Surrogate-model predictions

Task: estimate the estimated r2SCAN+rVV10 result for the hexagonal Mg (10-11)/orthorhombic W2C (111) interface.
Answer: work of separation 3.04 J/m^2

Q: What does estimated r2SCAN+rVV10 give for the cubic Cu3NbS4 (100)/rhombohedral NaYS2 (10-14) interface?
A: The work of separation is 0.92 J/m^2.

Q: What does estimated r2SCAN+rVV10 give for I4/mmm SrGa4(103) on Fm-3m Ir(111)?
A: The work of separation is 3.26 J/m^2.

Q: What does estimated r2SCAN+rVV10 give for the hexagonal MoTe2 (0001)/cubic RbCl (110) interface?
A: The work of separation is 0.22 J/m^2.

Task: estimate the estimated r2SCAN+rVV10 result for the orthorhombic Cu2SnTe3 (010)/tetragonal Ta2Se (001) interface.
Answer: work of separation 0.33 J/m^2

Q: What does estimated r2SCAN+rVV10 give for the cubic Pt (110)/cubic BaSe (100) interface (remark: this method failed a lab check: work of separation)?
A: The work of separation is 1.6 J/m^2.

Q: What does estimated r2SCAN+rVV10 give for P63/mmc NiSb(10-10) on Pm-3m TiTc(110)?
A: The work of separation is 2.64 J/m^2.

Task: estimate the estimated r2SCAN+rVV10 result for the orthorhombic CrB4 (001)/rhombohedral NdAlO3 (0001) interface (remark: this method failed a lab check: work of separation).
Answer: work of separation 1.79 J/m^2

Task: estimate the estimated r2SCAN+rVV10 result for the monoclinic SrBiO3 (011)/hexagonal MoTe2 (0001) interface.
Answer: work of separation 0.28 J/m^2

Q: What does estimated r2SCAN+rVV10 give for the tetragonal ZrSiO4 (110)/cubic KBr (100) interface?
A: The work of separation is 0.29 J/m^2.

Q: What does estimated r2SCAN+rVV10 give for LiF (001) covered by Zr (0001) (remark: this method failed a lab check: a work of adhesion's change between two substrates)?
A: The work of separation is 0.54 J/m^2.

Task: estimate the estimated r2SCAN+rVV10 result for the cubic Rh2P (111)/orthorhombic SrY2O4 (001) interface (remark: this method failed a lab check: work of separation).
Answer: work of separation 1.16 J/m^2

Q: What does estimated r2SCAN+rVV10 give for the rhombohedral RbErO2 (0001)/rhombohedral NaErS2 (0001) interface?
A: The work of separation is 1.01 J/m^2.

Task: estimate the estimated r2SCAN+rVV10 result for Im-3m Na(110) on Pnnm Zr2Se(100).
Answer: work of separation 0.86 J/m^2

Task: estimate the estimated r2SCAN+rVV10 result for Im-3m Ta(111) on P63/mmc MoTe2(0001) (remark: this method failed a lab check: work of separation).
Answer: work of separation 1.42 J/m^2

Q: What does estimated r2SCAN+rVV10 give for the orthorhombic K2SO4 (001)/cubic NaI (100) interface?
A: The work of separation is 0.24 J/m^2.

Task: estimate the estimated r2SCAN+rVV10 result for the orthorhombic CaTi2O4 (001)/orthorhombic AuSn4 (110) interface.
Answer: work of separation 1.32 J/m^2

Task: estimate the estimated r2SCAN+rVV10 result for the cubic NdMg2 (111)/cubic YPt2 (110) interface.
Answer: work of separation 3.06 J/m^2

Q: What does estimated r2SCAN+rVV10 give for the orthorhombic PtF4 (110)/cubic CaF2 (111) interface?
A: The work of separation is 0.78 J/m^2.

Task: estimate the estimated r2SCAN+rVV10 result for Pm-3m LaSn3(110) on P63/mmc Ru(10-11).
Answer: work of separation 3.32 J/m^2

Q: What does estimated r2SCAN+rVV10 give for the tetragonal TiAl (001)/tetragonal SrGa4 (112) interface?
A: The work of separation is 3.15 J/m^2.

Q: What does estimated r2SCAN+rVV10 give for the cubic ThGe (100)/tetragonal Mo2N (101) interface?
A: The work of separation is 3.43 J/m^2.

Task: estimate the estimated r2SCAN+rVV10 result for the cubic AuZn (110)/tetragonal MgF2 (110) interface (remark: this method failed a lab check: work of separation).
Answer: work of separation 0.46 J/m^2

Task: estimate the estimated r2SCAN+rVV10 result for the tetragonal RuO2 (100)/tetragonal CuAlS2 (110) interface (remark: this method failed a lab check: work of separation).
Answer: work of separation 1.07 J/m^2

Task: estimate the estimated r2SCAN+rVV10 result for Fm-3m Co(100) on I4/mcm Fe2B(001).
Answer: work of separation 5.75 J/m^2

Task: estimate the estimated r2SCAN+rVV10 result for the cubic MgAu (110)/cubic ThTe (110) interface.
Answer: work of separation 1.48 J/m^2

Q: What does estimated r2SCAN+rVV10 give for the tetragonal Hf5Te4 (100)/tetragonal Nb5Ge3 (101) interface?
A: The work of separation is 1.72 J/m^2.

Task: estimate the estimated r2SCAN+rVV10 result for Pb(001) on PtCoO2(01−12) (delafossite structure) (remark: this method has passed no lab check, and failed one on pairs that react).
Answer: work of separation 1.34 J/m^2

Q: What does estimated r2SCAN+rVV10 give for P-421m BaSe3(001) on R-3 BaSnF6(10-10)?
A: The work of separation is 0.48 J/m^2.

Q: What does estimated r2SCAN+rVV10 give for Pm-3m SmRh(110) on F-43m InP(110) (remark: this method failed a lab check: work of separation)?
A: The work of separation is 1.99 J/m^2.

Task: estimate the estimated r2SCAN+rVV10 result for the tetragonal NbAs (001)/cubic CaF2 (111) interface (remark: this method failed a lab check: work of separation).
Answer: work of separation 1.06 J/m^2

Q: What does estimated r2SCAN+rVV10 give for the cubic TbZn (100)/monoclinic HfS3 (001) interface (remark: this method failed a lab check: work of separation)?
A: The work of separation is 2.98 J/m^2.